Approximate values from a learned model (not first-principles results):

Compound  Symmetry  Functional  Predicted minimum vertical band gap in the presence of SOC [eV]
Ag2CdSiTeSe3  P21  ML-r2SCAN+rVV10  0.85
Y4Ge3S12  I-43d  ML-DFT-HSE06  3.07
Fr2SnAsH  P21/m  ML-r2SCAN+rVV10  0.79
MgB12H12  P21212  ML-r2SCAN+rVV10  5.40
Ag3Sb3ZrS8  R-3m  ML-DFT-r2SCAN  0.89
Cs3K2TlCl6  C2/m  ML-DFT-HSE06  4.90
Tl2S  P31m  ML-DFT-HSE06  1.30
Li3CaP2  C2/m  ML-DFT-r2SCAN  1.17
Rb2MnH6  Fm-3m  ML-r2SCAN+rVV10  3.32
MgZnCuTeO6  I212121  ML-DFT-HSE06  3.63
YMoO4  C2/c  ML-DFT-r2SCAN  0.78
Sr2Ag2ZrS5  C2/m  ML-DFT-r2SCAN  0.76